Surrogate-model predictions

Compound	Theory	Work of separation [J/m²]
TbMg(111)/hexagonal Co(0001) interface	ML-predicted r2SCAN+rVV10	3.02
Al(111)/Ag<sub>2</sub>F(01-11) interface	ML-predicted r2SCAN+rVV10	1.99
Mo<sub>5</sub>Si<sub>3</sub>(110)/YPt<sub>3</sub>(110) interface	ML-predicted r2SCAN+rVV10	4.47
Ni<sub>3</sub>P(110)/LaMg(100) interface	ML-predicted r2SCAN+rVV10	2.85